Values estimated by a neural network for known or invented materials (not first-principles results):

At the ML-r²SCAN+U level, Sr6Mg2Sn3PbO16 (Pbam) (at 300 K) shows an isotopically pure lattice thermal conductivity of 2.7 W/(m K). At the ML-DFT (r2SCAN) level, Ca3B8Os3Pd3 (P-42m) shows a plasma frequency of 2.6 eV. At the ML-DFT (r2SCAN) level, Na3PO4 (Pmn21) shows a static dielectric constant of 4.8. According to ML-DFT (r2SCAN), Hf4CuInN2 (P-6m2) has a plasma frequency of 3.4 eV. According to ML-r²SCAN and r²SCAN+rVV10, BaCo2SnTe4 (Ama2) has a static dielectric constant of 22. At the ML-DFT (r2SCAN) level, Li4Th3O8 (P2/c) shows a shear modulus of 49 GPa. According to ML-DFT (r2SCAN), a dilute Co solute in Mo (Im-3m) has a heat of solution from its element of 0.9 eV. According to ML-DFT (r2SCAN), a neutral P monovacancy (V(P)) in ZnSi2PN5 (P21) (P-rich) has a formation energy of 8.5 eV. At the ML-r²SCAN+rVV10 with HSE06 band edges level, the HfSiS/monolayer MoS2 junction (remark: this method failed a lab check) shows an electron barrier of 0.7 eV. According to ML-r²SCAN+rVV10, Pb3P2O2S6 (P-3m1) has a hole mass of 1.1 m_e. According to ML-DFT (r2SCAN), AgCu3In4Se8 (P1) has a static dielectric constant of 14. At the ML-DFT (r2SCAN) level, non-crystalline Si0.77Zr0.23O1.33N0.44 (remark: a learned potential made the glass) shows a static dielectric constant of 8.